orthorhombic La<sub>5</sub>IrAu<sub>2</sub> intermetallic (space group Pbam) by ML-r2SCAN+rVV10 -> estimated E<sub>g</sub> 0.00 eV
Re32H30Ag2N4O8 (space group P-1) by ML-r2SCAN+rVV10 -> estimated E<sub>g</sub> 0.99 eV
Mg3Sb4Si(YF4)4F18 (space group R3) by ML-r2SCAN+rVV10 -> estimated E<sub>g</sub> 5.40 eV
monoclinic Y<sub>6</sub>MoO<sub>2</sub>N<sub>3</sub> (space group C2/m) by ML-DFT (r2SCAN) -> estimated E<sub>g</sub> 0.00 eV